Output of a DFT surrogate for real and hypothetical materials (not first-principles results).

the Co(0001)/andalusite-structured Al2SiO5(101) interface was studied in ML-r2SCAN+rVV10 with HSE06 band edges, where its barrier height ΦBn equals 2.93 eV. TiN(001) on MgAl2O4(001) (spinel structure) was studied in ML-r2SCAN+rVV10 with HSE06 band edges, where its barrier height ΦBn equals 2.08 eV. Sr(001) on LiF(001) (rock salt structure) was studied in ML-r2SCAN+rVV10 with HSE06 band edges, where its barrier height ΦBn equals 4.06 eV. Within ML-r2SCAN+rVV10 with HSE06 band edges, the Nb(110)/lithium metasilicate-structured Li2SiO3(100) interface is found to have a barrier height ΦBn of 2.08 eV. Within ML-r2SCAN+rVV10 with HSE06 band edges, the Pd(111)/γ-LiAlO2-structured LiAlO2(100) interface is found to have a barrier height ΦBn of 2.93 eV. Within ML-r2SCAN+rVV10 with HSE06 band edges, CuZn(110) on Hf-ended SrHfO3(101) (orthorhombic perovskite structure) is found to have a barrier height ΦBn of 2.70 eV. Ru(0001) on C(001) (diamond structure) was studied in ML-r2SCAN+rVV10 with HSE06 band edges, where its barrier height ΦBn equals 4.46 eV. the TiN(001)/ZrO2(101) (tetragonal zirconia type) interface was studied in ML-r2SCAN+rVV10 with HSE06 band edges, where its barrier height ΦBn equals 1.14 eV. Co(0001) on ScPO4(100) (zircon structure) was studied in ML-r2SCAN+rVV10 with HSE06 band edges, where its barrier height ΦBn equals 2.21 eV. Within ML-r2SCAN+rVV10 with HSE06 band edges, Rh(001) on Ga2O3(11−20) (corundum structure) is found to have a barrier height ΦBn of 1.15 eV. Within ML-r2SCAN+rVV10 with HSE06 band edges, the Tl(0001)/baryte-structured BaSO4(001) interface is found to have a barrier height ΦBn of 3.57 eV. the Tl(0001)/fluorite-structured CaF2(111) interface was studied in ML-r2SCAN+rVV10 with HSE06 band edges, where its barrier height ΦBn equals 3.21 eV.